Machine-learning estimates, not calculations

[estimated r2SCAN] HfO2, C substituting O and migrating via a O vacancy in charge state -2, monoclinic: energy barrier for diffusion (excluding formation) = 3.25 eV